Machine-learning estimates for known or invented materials (not simulated directly)

* GaAs₁₋ₓPₓ (x = 0.1875)/InₓGa₁₋ₓAs (x = 0.5) heterostructure grown on InP(001): ML-HSE06 + spin-orbit coupling (remark: this method failed a lab check) electron barrier from GaAs₀.₈₁₂₅P₀.₁₈₇₅ into In₀.₅Ga₀.₅As -0.3 eV
* Al0.0625Ga0.9375As0.0625Sb0.9375/Al0.375Ga0.625As0.1875Sb0.8125 on InP(001): ML-HSE06 + spin-orbit coupling (remark: this method failed a lab check) electron barrier from Al₀.₀₆₂₅Ga₀.₉₃₇₅As₀.₀₆₂₅Sb₀.₉₃₇₅ into Al₀.₃₇₅Ga₀.₆₂₅As₀.₁₈₇₅Sb₀.₈₁₂₅ 0.1 eV
* ZnₓMg₁₋ₓSe (x = 0.5625)/MgSe heterostructure grown on InP(001): ML-HSE06 + spin-orbit coupling (remark: this method failed a lab check) electron barrier from Zn₀.₅₆₂₅Mg₀.₄₃₇₅Se into MgSe 0.3 eV
* In₀.₂₅Al₀.₇₅As₀.₆₂₅P₀.₃₇₅/InₓAl₁₋ₓAs (x = 0.8125) heterostructure grown on InP(001): ML-HSE06 + spin-orbit coupling (remark: this method failed a lab check) electron barrier from In₀.₂₅Al₀.₇₅As₀.₆₂₅P₀.₃₇₅ into In₀.₈₁₂₅Al₀.₁₈₇₅As -0.6 eV
* MgS/AlSb heterostructure grown on AlSb(001): ML-HSE06 + spin-orbit coupling (remark: this method failed a lab check) electron barrier from MgS into AlSb 0.3 eV
* Hg₀.₃₁₂₅Mg₀.₆₈₇₅S₀.₅Te₀.₅/InₓAl₁₋ₓAs (x = 0.3125) heterostructure grown on GaAs(001): ML-HSE06 + spin-orbit coupling (remark: this method failed a lab check) electron barrier from Hg₀.₃₁₂₅Mg₀.₆₈₇₅S₀.₅Te₀.₅ into In₀.₃₁₂₅Al₀.₆₈₇₅As 0.5 eV
* In0.4375Al0.5Ga0.0625Sb/AlAs0.1875Sb0.8125 on InP0.125Sb0.875(001): ML-HSE06 + spin-orbit coupling (remark: this method failed a lab check) electron barrier from In₀.₄₃₇₅Al₀.₅Ga₀.₀₆₂₅Sb into AlAs₀.₁₈₇₅Sb₀.₈₁₂₅ 0.0 eV
* AlSb/Al₀.₆₂₅Ga₀.₃₇₅As₀.₃₇₅Sb₀.₆₂₅ heterostructure grown on InAs₀.₄₃₇₅P₀.₅₆₂₅(110): ML-HSE06 + spin-orbit coupling (remark: this method failed a lab check) electron barrier from AlSb into Al₀.₆₂₅Ga₀.₃₇₅As₀.₃₇₅Sb₀.₆₂₅ 0.1 eV
* AlₓGa₁₋ₓP (x = 0.125)/In₀.₇₅Ga₀.₂₅As₀.₈₁₂₅Sb₀.₁₈₇₅ heterostructure grown on InAs(001): ML-HSE06 + spin-orbit coupling (remark: this method failed a lab check) electron barrier from Al₀.₁₂₅Ga₀.₈₇₅P into In₀.₇₅Ga₀.₂₅As₀.₈₁₂₅Sb₀.₁₈₇₅ -0.3 eV
* InAs₁₋ₓPₓ (x = 0.3125)/InₓGa₁₋ₓAs (x = 0.6875) heterostructure grown on GaSb(001): ML-HSE06 + spin-orbit coupling (remark: this method failed a lab check) electron barrier from InAs₀.₆₈₇₅P₀.₃₁₂₅ into In₀.₆₈₇₅Ga₀.₃₁₂₅As -0.1 eV
* Hg₀.₂₅Cd₀.₆₈₇₅Mg₀.₀₆₂₅Te/InSb heterostructure grown on In₀.₅₆₂₅Al₀.₄₃₇₅Sb(001): ML-HSE06 + spin-orbit coupling (remark: this method failed a lab check) electron barrier from Hg₀.₂₅Cd₀.₆₈₇₅Mg₀.₀₆₂₅Te into InSb -0.2 eV
* In₀.₁₂₅Al₀.₁₈₇₅Ga₀.₆₈₇₅As/Si₁₋ₓGeₓ (x = 0.875) heterostructure grown on Al₀.₀₆₂₅Ga₀.₉₃₇₅As(001): ML-HSE06 + spin-orbit coupling (remark: this method failed a lab check) electron barrier from In₀.₁₂₅Al₀.₁₈₇₅Ga₀.₆₈₇₅As into Si₀.₁₂₅Ge₀.₈₇₅ 0.0 eV
* CdSe/Hg₀.₄₃₇₅Cd₀.₅Mg₀.₀₆₂₅Se heterostructure grown on Zn₀.₁₂₅Cd₀.₈₇₅Se(001): ML-HSE06 + spin-orbit coupling (remark: this method failed a lab check) electron barrier from CdSe into Hg₀.₄₃₇₅Cd₀.₅Mg₀.₀₆₂₅Se -0.5 eV
* Al₀.₈₇₅Ga₀.₁₂₅P₀.₆₈₇₅Sb₀.₃₁₂₅/Al₀.₆₂₅Ga₀.₃₇₅As₀.₅₆₂₅Sb₀.₄₃₇₅ heterostructure grown on AlAs₀.₈₁₂₅P₀.₁₈₇₅(001): ML-HSE06 + spin-orbit coupling (remark: this method failed a lab check) electron barrier from Al₀.₈₇₅Ga₀.₁₂₅P₀.₆₈₇₅Sb₀.₃₁₂₅ into Al₀.₆₂₅Ga₀.₃₇₅As₀.₅₆₂₅Sb₀.₄₃₇₅ 0.2 eV
* In0.8125Al0.125Ga0.0625As/In0.375Al0.375Ga0.25As on GaSb(110): ML-HSE06 + spin-orbit coupling (remark: this method failed a lab check) electron barrier from In₀.₈₁₂₅Al₀.₁₂₅Ga₀.₀₆₂₅As into In₀.₃₇₅Al₀.₃₇₅Ga₀.₂₅As 0.2 eV
* MgS/HgₓZn₁₋ₓSe (x = 0.3125) heterostructure grown on InP(001): ML-HSE06 + spin-orbit coupling (remark: this method failed a lab check) electron barrier from MgS into Hg₀.₃₁₂₅Zn₀.₆₈₇₅Se -1.4 eV
* MgTe/CdₓMg₁₋ₓTe (x = 0.8125) heterostructure grown on ZnTe(001): ML-HSE06 + spin-orbit coupling (remark: this method failed a lab check) electron barrier from MgTe into Cd₀.₈₁₂₅Mg₀.₁₈₇₅Te -0.8 eV
* In₀.₅₆₂₅Ga₀.₄₃₇₅As₀.₈₁₂₅Sb₀.₁₈₇₅/InₓGa₁₋ₓAs (x = 0.75) heterostructure grown on Al₀.₂₅Ga₀.₇₅As(001): ML-HSE06 + spin-orbit coupling (remark: this method failed a lab check) electron barrier from In₀.₅₆₂₅Ga₀.₄₃₇₅As₀.₈₁₂₅Sb₀.₁₈₇₅ into In₀.₇₅Ga₀.₂₅As -0.2 eV
* In0.375Ga0.625P/GaAs0.8125P0.1875 on GaAs(001): ML-HSE06 + spin-orbit coupling (remark: this method failed a lab check) electron barrier from In₀.₃₇₅Ga₀.₆₂₅P into GaAs₀.₈₁₂₅P₀.₁₈₇₅ -0.1 eV
* In0.3125Al0.6875P0.875Sb0.125/Al0.5Ga0.5As0.875P0.125 on Ge(110): ML-HSE06 + spin-orbit coupling (remark: this method failed a lab check) electron barrier from In₀.₃₁₂₅Al₀.₆₈₇₅P₀.₈₇₅Sb₀.₁₂₅ into Al₀.₅Ga₀.₅As₀.₈₇₅P₀.₁₂₅ 0.3 eV
* InₓAl₁₋ₓN (x = 0.375)/AlSb heterostructure grown on GaN(0001): ML-HSE06 + spin-orbit coupling (remark: this method failed a lab check) electron barrier from In₀.₃₇₅Al₀.₆₂₅N into AlSb 0.2 eV
* ZnₓCd₁₋ₓS (x = 0.6875)/In₀.₁₈₇₅Ga₀.₈₁₂₅As₀.₇₅Sb₀.₂₅ heterostructure grown on GaAs(001): ML-HSE06 + spin-orbit coupling (remark: this method failed a lab check) electron barrier from Zn₀.₆₈₇₅Cd₀.₃₁₂₅S into In₀.₁₈₇₅Ga₀.₈₁₂₅As₀.₇₅Sb₀.₂₅ -0.1 eV
* AlAs₁₋ₓSbₓ (x = 0.375)/Ge heterostructure grown on InP(001): ML-HSE06 + spin-orbit coupling (remark: this method failed a lab check) electron barrier from AlAs₀.₆₂₅Sb₀.₃₇₅ into Ge -0.5 eV
* GaSb/Cd₀.₃₁₂₅Mg₀.₆₈₇₅S₀.₁₂₅Se₀.₈₇₅ heterostructure grown on InP(001): ML-HSE06 + spin-orbit coupling (remark: this method failed a lab check) electron barrier from GaSb into Cd₀.₃₁₂₅Mg₀.₆₈₇₅S₀.₁₂₅Se₀.₈₇₅ -0.3 eV
* Si₁₋ₓGeₓ (x = 0.78125)/AlAs₁₋ₓPₓ (x = 0.5625) heterostructure grown on GaAs(001): ML-HSE06 + spin-orbit coupling (remark: this method failed a lab check) electron barrier from Si₀.₂₁₈₇₅Ge₀.₇₈₁₂₅ into AlAs₀.₄₃₇₅P₀.₅₆₂₅ -0.3 eV
* InAs/AlAs0.875P0.125 on Zn0.625Cd0.375Se(001): ML-HSE06 + spin-orbit coupling (remark: this method failed a lab check) electron barrier from InAs into AlAs₀.₈₇₅P₀.₁₂₅ 0.7 eV
* GaAs0.625Sb0.375/MgS0.3125Se0.4375Te0.25 on In0.625Al0.375As(001): ML-HSE06 + spin-orbit coupling (remark: this method failed a lab check) electron barrier from GaAs₀.₆₂₅Sb₀.₃₇₅ into MgS₀.₃₁₂₅Se₀.₄₃₇₅Te₀.₂₅ 0.7 eV
* Cd0.0625Mg0.9375S/GaAs on Ge(110): ML-HSE06 + spin-orbit coupling (remark: this method failed a lab check) electron barrier from Cd₀.₀₆₂₅Mg₀.₉₃₇₅S into GaAs -0.4 eV
* In₀.₁₈₇₅Ga₀.₈₁₂₅As₀.₁₈₇₅Sb₀.₈₁₂₅/AlAs₁₋ₓSbₓ (x = 0.5) heterostructure grown on InP(110): ML-HSE06 + spin-orbit coupling (remark: this method failed a lab check) electron barrier from In₀.₁₈₇₅Ga₀.₈₁₂₅As₀.₁₈₇₅Sb₀.₈₁₂₅ into AlAs₀.₅Sb₀.₅ 0.2 eV
* AlAs₁₋ₓSbₓ (x = 0.8125)/In₀.₃₇₅Al₀.₁₂₅Ga₀.₅As heterostructure grown on InP(001): ML-HSE06 + spin-orbit coupling (remark: this method failed a lab check) electron barrier from AlAs₀.₁₈₇₅Sb₀.₈₁₂₅ into In₀.₃₇₅Al₀.₁₂₅Ga₀.₅As -0.7 eV
* Si₁₋ₓGeₓ (x = 0.53125)/Si₁₋ₓGeₓ (x = 0.6875) heterostructure grown on Si₀.₀₃₁₂₅Ge₀.₉₆₈₇₅(110): ML-HSE06 + spin-orbit coupling (remark: this method failed a lab check) electron barrier from Si₀.₄₆₈₇₅Ge₀.₅₃₁₂₅ into Si₀.₃₁₂₅Ge₀.₆₈₇₅ 0.1 eV
* GaAs₁₋ₓSbₓ (x = 0.5625)/InₓAl₁₋ₓAs (x = 0.5) heterostructure grown on AlAs₀.₂₅Sb₀.₇₅(001): ML-HSE06 + spin-orbit coupling (remark: this method failed a lab check) electron barrier from GaAs₀.₄₃₇₅Sb₀.₅₆₂₅ into In₀.₅Al₀.₅As 0.1 eV